Surrogate-model predictions

Task: estimate the surrogate HSE06 result for the N_O–Li_Zr pair in baddeleyite (zirconium(IV) oxide) (remark: shallow levels aren't counted).
Answer: (+4/+2) level relative to the valence band maximum 1.3 eV

Q: What does ML-HSE06 give for the As_Ga–Ag_Ga pair in β-gallium sesquioxide (C2/m) (remark: shallow levels aren't counted)?
A: The (+2/+1) level relative to the valence band maximum is 0.81 eV.

Task: estimate the estimated HSE06 result for the Be_i–Y_Hf pair in polar orthorhombic hafnium(IV) oxide (Pca21) (remark: shallow levels aren't counted).
Answer: (+1/−1) level relative to the valence band maximum 4.49 eV